Source of all values: a machine-learned model estimating the named method's output, not calculations or measurements. Some random noise has been added.

For the bulk-to-interface segregation energy of the HfSi$_{2}$/Ge (001) heterointerface hosting one selenium atom in place of a host Ge atom (remark: an idealized interface), ML-r2SCAN yields about -3.57 eV.
With exchange and correlation described by ML-r2SCAN, the interfacial dopant segregation energy for the TiAl (L10)/SiGe (110) heterointerface hosting substitutional bismuth (remark: an idealized interface) is -1.27 eV.
The ML-r2SCAN prediction for the segregation energy (minimum dopant energy over interface sites minus its energy within the semiconductor) of one selenium atom in place of a host Ge atom at the junction of a-AlLaO$_{3}$ and Ge (001) (remark: an idealized interface; a learned potential made the glass) is about -1.71 eV.
Property: energy of segregation (dopant at the optimal interface site minus dopant in the semiconductor); system: one vanadium atom in an interstitial position at the interface of SiGe (001) with an overlayer of Cr$_{3}$Si (A15) (remark: an idealized interface); ML-r2SCAN value: -2.9 eV.
System: tin on the Si sublattice at the interface between ScGe and Si (110) (remark: an idealized interface); functional: ML-r2SCAN; best-site segregation energy: about -0.4 eV.
ML-r2SCAN predicts the segregation energy (best interface site versus semiconductor bulk, negative values favour pile-up) for substitutional beryllium on the Si site at the interface between ZrRh$_{3}$ (relaxed from COD 1539035) and Si (001) (remark: an idealized interface) to be about -2.00 eV.
With exchange and correlation described by ML-r2SCAN, the minimum segregation energy (interface minus semiconductor interior, at the most favourable site) for the Mo$_{3}$Si/Si (110) interface with the magnesium-on-Si substitution (remark: an idealized interface) is about -2.9 eV.
For a substitutional sulfur atom at the plane of contact between ScGe (CrB type) and Si (001) (remark: an idealized interface), ML-r2SCAN gives the interfacial segregation energy as -4.11 eV.
For a system consisting of the silver interstitial placed at the V$_{5}$Si$_{3}$ (relaxed from COD 1539602)-on-SiGe (001) interface (remark: an idealized interface), the ML-r2SCAN minimum segregation energy (interface minus semiconductor interior, at the most favourable site) is about -2.1 eV.
